Estimates from a network trained on simulations for materials that may not exist:

crystal  symmetry  case  theory  remark  result
Zr5UCr6SnP6  P1  -  ML-LDA  -  E_f -0.87 eV atom⁻¹
YbGaAlSe2S2  P4  -  ML-HSE06 with spin-orbit coupling where it matters, over all directions  -  electron effective mass m* 0.47 mₑ
PbPd3O8  Pm  -  ML-r²SCAN and PBEsol  -  high-frequency relative permittivity 12.4
MgGa2GeN4  I-42m  -  ML-r2SCAN  -  r2SCAN-calculated ε_inf 5.13
Mg3MnAg6MoPt2  R3m  (0001) surface plane  ML-r2SCAN  -  surface energy σ 1.02 J m⁻²
Li4Zn(PO4)2  P2_1/c  (001) surface plane, from the bulk band edges  ML-HSE06  -  ionization potential (IP) 7.96 eV
Ag(111)/1L InSe  -  -  ML-r²SCAN+rVV10  -  work per unit area to rigidly separate the interface 0.59 J m⁻²
TbCu2Al  P63/mmc  neutral Cu vacancy, Cu-rich  ML-r2SCAN  -  formation energy 0.98 eV
Au8CO  C2/m  -  ML-r2SCAN  -  ħω_p 4.15 eV
double-layer MgTl2Se4  -  -  ML-r²SCAN+rVV10  this method failed a lab check  separation energy per unit area 0.275 J m⁻²
CuCd2GaTe4  I-4  -  ML-HSEsol  -  high-frequency relative permittivity 8.5
ZnSb2O4  Fd-3m  -  ML-evGW0  -  predicted band-gap energy 4.42 eV